Neural-network predictions for real and hypothetical materials (not calculations):

Within ML-r²SCAN, Bi dissolved in Co (hcp) at 450 K is found to have a ΔG_seg at grain boundaries of -0.97 eV.

Bi in the Ta matrix (T = 500 K) was studied in ML-r²SCAN, where its ΔG_seg at grain boundaries equals -0.75 eV.

Within ML-r²SCAN, F in hcp Co at 600 K is found to have a ΔG_seg at grain boundaries of -1.13 eV.

Within ML-r²SCAN, Na in Pd at 500 K is found to have a ΔG_seg at grain boundaries of -0.26 eV.

Within ML-r²SCAN, F in the Ti matrix (T = 650 K) is found to have a ΔG_seg at grain boundaries of -0.17 eV.

Bi in Ag at 650 K was studied in ML-r²SCAN, where its ΔG_seg at grain boundaries equals -0.32 eV.

Tl in hcp Co at 700 K was studied in ML-r²SCAN, where its ΔG_seg at grain boundaries equals -0.82 eV.

Te in Mo at 800 K was studied in ML-r²SCAN, where its ΔG_seg at grain boundaries equals -1.32 eV.